Q: What does an ML model of a dielectric-dependent hybrid+SOC give for the LaScO₃/CaGeO₃ interface on Ca₀.₅Pb₀.₅Hf₀.₂₅Sn₀.₇₅O₃(001) (remark: this method failed a lab check)?
A: The hole barrier from the first layer into the second is 0.09 eV.

Q: What does an ML model of a dielectric-dependent hybrid+SOC give for the SrTi₀.₂₅Hf₀.₇₅O₃/CaSnO₃ interface on GdScO₃(001) (remark: this method failed a lab check)?
A: The hole barrier from the first layer into the second is 0.50 eV.

Task: estimate the ML model of a dielectric-dependent hybrid+SOC result for the Pb₀.₅Ba₀.₅SnO₃/KNbO₃ interface on PbHfO₃(001) (remark: this method failed a lab check).
Answer: hole barrier from the first layer into the second -0.22 eV

Q: What does an ML model of a dielectric-dependent hybrid+SOC give for the La₀.₅Bi₀.₅Al₀.₇₅Sc₀.₂₅O₃/CaSn₀.₇₅Hf₀.₂₅O₃ interface on GdScO₃(001) (remark: this method failed a lab check)?
A: The hole barrier from the first layer into the second is 0.95 eV.

Q: What does an ML model of a dielectric-dependent hybrid+SOC give for the β-AlGaO₃/β-Al₀.₂₅In₀.₂₅Ga₁.₅O₃ interface on β-In₀.₂₅Ga₁.₇₅O₃(001) (remark: this method failed a lab check)?
A: The hole barrier from the first layer into the second is -0.08 eV.

Task: estimate the ML model of a dielectric-dependent hybrid+SOC result for the Pb₀.₅Sr₀.₅HfO₃/PbHfO₃ interface on LaScO₃(001) (remark: this method failed a lab check).
Answer: hole barrier from the first layer into the second 0.03 eV

Q: What does an ML model of a dielectric-dependent hybrid+SOC give for the BaTi₀.₇₅Sn₀.₂₅O₃/Ba₀.₅Pb₀.₅Sn₀.₅Ti₀.₅O₃ interface on BaSnO₃(001) (remark: this method failed a lab check)?
A: The hole barrier from the first layer into the second is -0.25 eV.

Q: What does an ML model of a dielectric-dependent hybrid+SOC give for AgNbO3/PbZrO3 on NdScO3(001) (remark: this method failed a lab check)?
A: The hole barrier from the first layer into the second is -0.04 eV.